Surrogate-model predictions

cubic GaN(111)A/hexagonal WS2(0001) stack / surrogate r²SCAN+rVV10 / work of separation (WoS) 0.59 J m-2
P4/mbm Nb3B2(110) on R-3c Ga2O3(0001) / surrogate r²SCAN+rVV10 (remark: this method failed a lab check: work of separation) / work of separation (WoS) 2.74 J m-2
Fm-3m Ac(111) on Cmcm Pd3Te2(110) / surrogate r²SCAN+rVV10 / work of separation (WoS) 2.73 J m-2
Ga(010)/MoSi2(001) / surrogate r²SCAN+rVV10 (remark: this method has passed no lab check, and failed one on pairs that react) / interfacial cleavage energy 2.15 J m-2
rhombohedral BaSnF6(10-10)/orthorhombic CdP2(010) stack / surrogate r²SCAN+rVV10 / work of separation (WoS) 0.27 J m-2
cubic ScPd3(111)/monoclinic NbAs2(001) stack / surrogate r²SCAN+rVV10 / work of separation (WoS) 3.09 J m-2
Cm AlGa3N4(010) [wurtzite (11-20)] on Pmc21 AlInN2(010) [wurtzite (10-10)] / surrogate r²SCAN+rVV10 / work of separation (WoS) 1.99 J m-2
P63/mmc Sr(0001) on P63/mmc WSe2(0001) / surrogate r²SCAN+rVV10 (remark: this method failed a lab check: work of separation) / work of separation (WoS) 0.9 J m-2
orthorhombic ScGe(111)/tetragonal BaHCl(001) stack / surrogate r²SCAN+rVV10 (remark: this method failed a lab check: work of separation) / work of separation (WoS) 0.55 J m-2
rhombohedral Ba3As2O8(01-12)/orthorhombic LaScO3(001) stack / surrogate r²SCAN+rVV10 / work of separation (WoS) 1.39 J m-2
cubic Ni(100)/monoclinic Cu6Sn5(100) stack / surrogate r²SCAN+rVV10 / work of separation (WoS) 3.18 J m-2
cubic Pd(111)/cubic RuGe(100) stack / surrogate r²SCAN+rVV10 (remark: this method failed a lab check: work of separation) / work of separation (WoS) 3.45 J m-2
P-62m Yb3Si5(10-11) on P63mc CdS(11-20) / surrogate r²SCAN+rVV10 (remark: this method failed a lab check: work of separation) / work of separation (WoS) 1.34 J m-2
cubic Fe3Al(110)/hexagonal YGa2(10-11) stack / surrogate r²SCAN+rVV10 / work of separation (WoS) 2.79 J m-2
cubic RaF2(111)/tetragonal FeGa3(111) stack / surrogate r²SCAN+rVV10 / work of separation (WoS) 1.02 J m-2
rhombohedral B6O(01-12)/rhombohedral Al2O3(11-23) stack / surrogate r²SCAN+rVV10 / work of separation (WoS) 1.8 J m-2
rhombohedral NaTlO2(10-14)/orthorhombic Ca2SiO4(100) stack / surrogate r²SCAN+rVV10 / work of separation (WoS) 0.91 J m-2
hexagonal NbN(10-10)/tetragonal Ba2CaWO6(110) stack / surrogate r²SCAN+rVV10 (remark: this method failed a lab check: work of separation) / work of separation (WoS) 1.78 J m-2
Os(0001)/B-terminated AlB2(0001) / surrogate r²SCAN+rVV10 (remark: this method has passed no lab check, and failed one on pairs that react) / interfacial cleavage energy 3.97 J m-2
Fm-3m Co2FeAl(110) on C2/m Pt3Si(11-1) / surrogate r²SCAN+rVV10 / work of separation (WoS) 4 J m-2
Co(0001)/CaSnO3(001) / surrogate r²SCAN+rVV10 (remark: this method failed a lab check: a work of adhesion's change between two substrates) / interfacial cleavage energy 2.11 J m-2
monoclinic NbTe2(20-1)/SiO2(100) (I-42d) stack / surrogate r²SCAN+rVV10 (remark: this method failed a lab check: work of separation) / work of separation (WoS) 0.54 J m-2
cubic AlP(110)/tetragonal BaSrTi2O6(110) [perovskite (100)] stack / surrogate r²SCAN+rVV10 / work of separation (WoS) 1.2 J m-2
hexagonal Ti(10-10)/rhombohedral LaCuO2(01-12) stack / surrogate r²SCAN+rVV10 (remark: this method failed a lab check: work of separation) / work of separation (WoS) 2.6 J m-2